Estimates from a network trained on simulations for known or invented materials (not simulated directly).

SrAcSc₂Si₅Rh (P1, No. 1)
functional: ML-r²SCAN
imaginary part of the interband dielectric function at 1.25 eV: 21.4

Rh7Ir3 (C2/m)
functional: ML-r²SCAN
imaginary part of the interband dielectric function at 1.25 eV: 49.5

SrSb (P6₃/mmc, No. 194)
functional: ML-r2SCAN+rVV10
imaginary part of the interband dielectric function at 1.25 eV: 0.337

Nb2W3Mo3 (Immm)
functional: ML-r²SCAN
imaginary part of the interband dielectric function at 1.25 eV: 35.3

MnNbTe5 (P21/m)
functional: ML-r2SCAN+rVV10
imaginary part of the interband dielectric function at 1.25 eV: 15.3

Ag₄Pd₂Cu (R3̄m, No. 166)
functional: ML-r²SCAN
imaginary part of the interband dielectric function at 1.25 eV: 13.2

Nb₂Sc₃Pt₄ (C2/m, No. 12)
functional: ML-r²SCAN
imaginary part of the interband dielectric function at 1.25 eV: 34.9

ScZr₂Ru₄Ga₄ (Immm, No. 71)
functional: ML-r²SCAN
imaginary part of the interband dielectric function at 1.25 eV: 30.6

Li₄NiRhO₆ (C2, No. 5)
functional: ML-r2SCAN+U
imaginary part of the interband dielectric function at 1.25 eV: 4.67

La₅Rh₄Cu (P4/mmm, No. 123)
functional: ML-r²SCAN
imaginary part of the interband dielectric function at 1.25 eV: 27.3

Al₃Rh₂CoPt₃ (P6̄2m, No. 189)
functional: ML-r²SCAN
imaginary part of the interband dielectric function at 1.25 eV: 33.0

Sc₂MgSn₂ (Cmc2₁, No. 36)
functional: ML-r²SCAN
imaginary part of the interband dielectric function at 1.25 eV: 24.4

SrLa₂ScSe₄ (P2/m, No. 10)
functional: ML-r2SCAN+rVV10
imaginary part of the interband dielectric function at 1.25 eV: 2.67

BaPd₆In₂ (P4/mmm, No. 123)
functional: ML-r²SCAN
imaginary part of the interband dielectric function at 1.25 eV: 32.2

MnRh5Zn4 (P4/mmm)
functional: ML-r²SCAN
imaginary part of the interband dielectric function at 1.25 eV: 20.7

Li₇Sn₃ (P2₁/m, No. 11)
functional: ML-r²SCAN
imaginary part of the interband dielectric function at 1.25 eV: 12.3

RePd (P4/mmm, No. 123)
functional: ML-r²SCAN
imaginary part of the interband dielectric function at 1.25 eV: 49.4

Sc4MgHf2 (R-3m)
functional: ML-r²SCAN
imaginary part of the interband dielectric function at 1.25 eV: 30.5

Cu₂AgSb₃ (P4/mmm, No. 123)
functional: ML-r²SCAN
imaginary part of the interband dielectric function at 1.25 eV: 25.3

Zr₂Fe₅Si (Pbam, No. 55)
functional: ML-r²SCAN
imaginary part of the interband dielectric function at 1.25 eV: 37.4

palladium antimonide (P2₁3, No. 198)
functional: ML-r²SCAN
imaginary part of the interband dielectric function at 1.25 eV: 35.6

YNi₃Ga₂ (P6̄2m, No. 189)
functional: ML-r²SCAN
imaginary part of the interband dielectric function at 1.25 eV: 27.4

Sc₁₀Te₁₉ (P4₂/n, No. 86)
functional: ML-r²SCAN
imaginary part of the interband dielectric function at 1.25 eV: 5.28

Si₂FePt₂ (Immm, No. 71)
functional: ML-r²SCAN
imaginary part of the interband dielectric function at 1.25 eV: 26.3

ScZnY (P6₃mc, No. 186)
functional: ML-r²SCAN
imaginary part of the interband dielectric function at 1.25 eV: 32.5

Ir₈Al₂Ge (C2/m, No. 12)
functional: ML-r²SCAN
imaginary part of the interband dielectric function at 1.25 eV: 45.2

Ba₂PtCo₃ (Cm, No. 8)
functional: ML-r²SCAN
imaginary part of the interband dielectric function at 1.25 eV: 18.4

V₂MoMg (P4/mmm, No. 123)
functional: ML-r²SCAN
imaginary part of the interband dielectric function at 1.25 eV: 37.1

Ca₂CuZr (P4/mmm, No. 123)
functional: ML-r²SCAN
imaginary part of the interband dielectric function at 1.25 eV: 26.1

SiTa4Mo5 (P4/mmm)
functional: ML-r²SCAN
imaginary part of the interband dielectric function at 1.25 eV: 38.1

NbBe2 (Pnma)
functional: ML-r²SCAN
imaginary part of the interband dielectric function at 1.25 eV: 33.7

NiRuSi₂ (Fm3̄m, No. 225)
functional: ML-r²SCAN
imaginary part of the interband dielectric function at 1.25 eV: 23.5